> what's the room-temperature ML-estimated highest optical mode frequency of EuSi3?
51 meV

Example 2.3. NbNS has an ML-estimated highest zone-centre phonon frequency of 714 cm⁻¹.